Properties predicted by machine learning for materials that may not exist (not calculations).

When hexagonal Ni$_2$NpH$_6$ in P6/mmm is calculated with ML-DFT-r2SCAN, the predicted band gap E$_g$ is 0.00 eV.

We ran ML-r²SCAN with hybrid band edges on a film of a-Sc$_{0.9}$Hf$_{0.1}$O$_{1.55}$ on GaAs (remark: a learned potential made the glass; this method failed a lab check) and found that its ΔE$_c$ (Sc$_{0.9}$Hf$_{0.1}$O$_{1.55}$ minus GaAs) is 1.98 eV.